{"formula": "a-Hf0.91Te0.06Si0.03O2", "xc": "ML-r2SCAN+rVV10", "remark": "a learned potential made the glass", "density [g/cm³]": 9.00}
{"formula": "K25Gd3Bi4O21", "sg": "R3, No. 146", "xc": "ML-r2SCAN+rVV10", "formation energy [eV per atom]": -1.75}
{"formula": "a-Ga0.25Sb0.04Te0.71", "xc": "ML-r2SCAN+D3", "remark": "a learned potential made the glass", "estimated gap without tail states [eV]": 1.02}
{"formula": "AcPO4(211) surface", "sg": "I41/a, No. 88", "xc": "an ML model of the study of adsorption in HSE06 (starting from r2SCAN+rVV10's structures)", "adsorption energy of H by HSE06 [eV]": 1.43}
{"formula": "a-Sn0.85Mg0.15O1.85", "xc": "ML-r2SCAN+rVV10", "remark": "a learned potential made the glass", "formation energy [eV/atom]": -1.87}
{"formula": "LiZn5POF12", "sg": "P1, No. 1", "xc": "ML-hybrid DFT (HSE06)", "estimated band gap [eV]": 4.84}
{"formula": "Sr5Ge2P6", "sg": "C2/c, No. 15", "case": "substitutional C impurity at the P site", "xc": "ML-r2SCAN with HSE06 band edges", "remark": "further charges may be stable", "transition level above valence band (+1/0) [eV]": 0.17}
{"formula": "Ba5LaCo14O25", "sg": "Cmmm", "xc": "ML-DFT (PBEsol)", "phonon-limited resistivity at 300 K [μΩ cm]": 94}
{"formula": "Ta", "sg": "Im-3m, No. 229", "case": "Si at infinite dilution", "xc": "ML-DFT (r2SCAN)", "heat of solution from its element [eV]": -0.68}
{"formula": "Cu3ZnTe4(001) surface", "sg": "I-42m, No. 121", "xc": "an ML model of the study of adsorption in HSE06 (starting from r2SCAN's structures)", "adsorption energy of CO by HSE06 [eV]": -0.38}
{"formula": "gallium in copper at 750 K", "xc": "ML-DFT (r2SCAN)", "free energy of segregation to grain boundaries [eV]": -0.22}
{"formula": "HoPd2Al", "sg": "Fm-3m", "xc": "ML-DFT (r2SCAN)", "remark": "4f levels left out", "estimated band gap [eV]": 0.00}
{"formula": "cuspidine-type Sr4Si2O7F2", "xc": "ML-DFT (r2SCAN)", "electron effective mass [electron masses]": 0.49}
{"formula": "Au(110) on a RbSmS2(10-14) substrate", "xc": "ML-r2SCAN+rVV10 with HSE06 band edges", "remark": "this method failed a lab check; 4f levels left out", "electron barrier [eV]": 0.98}
{"formula": "Rb2CaSe2", "sg": "C2/m, No. 12", "xc": "ML-r2SCAN+rVV10", "estimated band gap [eV]": 2.51}
{"formula": "La4Rh3Bi(001) surface", "sg": "Pmm2, No. 25", "xc": "ML-DFT (r2SCAN)", "surface energy [J/m²]": 0.65}
{"formula": "Na2CsSn", "sg": "Cmcm, No. 63", "xc": "ML-DFT (r2SCAN)", "bulk modulus [GPa]": 11.3}
{"formula": "Ag2MgGeSeS3", "sg": "Cm, No. 8", "xc": "ML-DFT (r2SCAN)", "electronic permittivity": 6.16}
{"formula": "CuInSe2", "sg": "I-42d, No. 122", "case": "substitutional N impurity at the Se site", "xc": "ML-hybrid DFT (HSE06)", "remark": "further charges may be stable", "transition level above valence band (+1/0) [eV]": 0.01}
{"formula": "RbKAgP", "sg": "P21/m, No. 11", "case": "substitutional Ba impurity at the K site", "xc": "ML-hybrid DFT (HSE06)", "remark": "further charges may be stable", "transition level above valence band (+1/0) [eV]": 1.76}
{"formula": "RbLiTa2Cl12", "sg": "C2/c", "xc": "ML-hybrid DFT (HSE06)", "estimated band gap [eV]": 4.06}
{"formula": "K2HfTe3", "sg": "Pmmn, No. 59", "xc": "ML-r2SCAN and HSE06", "static dielectric constant": 11.9}
{"formula": "HfSi on GaN(0001)", "xc": "ML-r2SCAN with HSE06 band edges", "remark": "this method failed a lab check", "electron barrier [eV]": 0.51}
{"formula": "La2Mg2O3Se2", "sg": "I4/mmm, No. 139", "case": "neutral Mg-site vacancy, Mg-rich regime", "xc": "ML-DFT (r2SCAN)", "formation energy [eV]": 5.50}
{"formula": "C49H26", "sg": "P1, No. 1", "xc": "ML-DFT (r2SCAN)", "shear modulus [GPa]": 9.8}
{"formula": "PdPb2 on Cd2SeTe(001)", "xc": "ML-DFT (r2SCAN)", "interface energy [J/m²]": 0.39}
{"formula": "BaAl7Fe9Co5(01-13) surface", "sg": "P3m1, No. 156", "xc": "ML-DFT (r2SCAN)", "surface energy [J/m²]": 1.61}
{"formula": "Y2Ni5Ge3(130) surface", "sg": "Cmc21, No. 36", "xc": "ML-DFT (r2SCAN)", "work function [eV]": 3.86}
{"formula": "a-SiYAlTiOxNy (Si:Y:Al:Ti = 48:26:18:8, O:N = 64:36)", "xc": "an ML model of a learned potential", "density [g/cm³]": 3.58}
{"formula": "interface of La0.5Bi0.5Al0.75Sc0.25O3 with KNb0.75Ta0.25O3 on a (001) SrTiO3 substrate", "xc": "an ML model of a dielectric-dependent hybrid with spin–orbit coupling", "remark": "this method failed a lab check", "electron barrier from the first layer into the second [eV]": -1.62}
{"formula": "Mg3As2O8", "sg": "R-3m, No. 166", "case": "substitutional Li impurity at the Mg site, at the defect's most favorable μ limit", "xc": "ML-r2SCAN with HSE06 band edges", "remark": "further charges may be stable", "formation energy with Fermi level in mid gap [eV]": 0.63}
{"formula": "interface between Pd(111) and MgCO3(10−14) (calcite type)", "xc": "ML-r2SCAN+rVV10 with HSE06 band edges", "electron barrier [eV]": 3.28}